Surrogate-model predictions for possibly hypothetical materials (not first-principles results)

* As2 Ca1 F4 S2 in I4/mmm, No. 139: ML-r2SCAN meta-GGA (remark: without LO-TO splitting) highest zone-center phonon frequency 503 cm-1
* ReB2/diamond(110): ML-r2SCAN meta-GGA interface energy 4.86 J/m²
* rhombohedral CaGa2As2(11-20) with a cubic SrSe(100) overlayer: ML-r2SCAN+rVV10 with HSE06 band edges valence offset (film less substrate) -2.57 eV
* Ca2 In1 Sc1 Te5(100) in Cmc21, No. 36, from the bulk band edges: ML-HSE06 hybrid DFT ionization energy 5.29 eV
* F4 Pb1 Tl2 in Pbam, No. 55: ML-HSE06 hybrid DFT estimated band gap 3.77 eV
* Ge1 Mg1 O3 Zn1 in P-1, No. 2, T/K = 300: ML-r2SCAN meta-GGA isotopically pure lattice thermal conductivity 6.5 W/(m K)
* amorphous Y0.6B0.4O1.5: ML-r2SCAN+rVV10 (remark: a learned potential made the glass) formation energy -3.42 eV/atom
* amorphous Si0.74Sr0.18La0.08O1.78: ML-HSE06 hybrid DFT (remark: a learned potential made the glass) estimated gap with tail states 5.59 eV
* V3Pt/CdTe(110): ML-r2SCAN meta-GGA interface energy 1.35 J/m²
* amorphous Ga40La26Sn23Zn11 oxide: ML-r2SCAN+rVV10 (remark: a learned potential made the glass) density 5.93 g/cm³
* Ba1 Ni3 O15 Sr2 Y6(011) in Immm, No. 71, from the bulk band edges: ML-HSE06 hybrid DFT ionization energy 4.30 eV
* Cd3V2O8 in P21/c: ML-r2SCAN meta-GGA shear modulus 25.6 GPa
* Ba1 Pd1 S2 in P21/c, No. 14: ML-r2SCAN and r2SCAN+rVV10 static dielectric constant 16.2
* Al2 O18 Rh2 Y4 Zn3 Zr1 in Pna21, No. 33, oxygen vacancy migration, ion charge: -2, path: the easiest: ML-r2SCAN+rVV10 on a learned potential's paths migration barrier 0.81 eV
* Li2BeCl4 in Pmn21: ML-r2SCAN meta-GGA static dielectric constant 6.12
* Ga1 S6 Sc3 in R3, No. 146: ML-r2SCAN and r2SCAN+rVV10 static dielectric constant 25.2
* O5 Rb2 Si2 in C2/c, No. 15: ML-r2SCAN meta-GGA hole mass 12.9 m_e
* Mg16 Rh1 Sc9 Si2(01-12) in R-3m, No. 166: ML-RPBE adsorption energy of H by RPBE -0.71 eV
* Zn2Si2Ag4Hg3S11 in Pba2: ML-HSE06, on the structure from r2SCANh electronic permittivity in HSE06 5.99
* KPdPaS3 in Cmcm: ML-r2SCAN meta-GGA hole mass 1.79 m_e
* Ba3 Er1 Ir2 O12 Pd2 in P-1, No. 2: ML-r2SCAN meta-GGA hole mass 5.9 m_e
* Au11 Sn1 Sr1 in P63mc, No. 186: ML-r2SCAN, quasi-harmonic to first order mean linear thermal expansion at 300 K by r2SCAN 17.8 10⁻⁶/K
* Ba0.5Sr0.5TiO3/PbTiO3 heterostructure grown on Ba0.5Pb0.5TiO3(001): an ML model of a dielectric-dependent hybrid + SOC (remark: this method failed a lab check) electron barrier from the first layer into the second 0.01 eV
* ordered Ga2CSe0.5S0.5 in I-4, No. 82, substitutional silicon impurity at the gallium site (Si_Ga): ML-r2SCAN with HSE06 band edges (remark: further charges may be stable) transition level above valence band (+1/0) 2.24 eV